Surrogate-model predictions (not first-principles results)

- PH11C9N5 [Pnma]: ML-r2SCAN+rVV10 elastic constant (C11) 24 GPa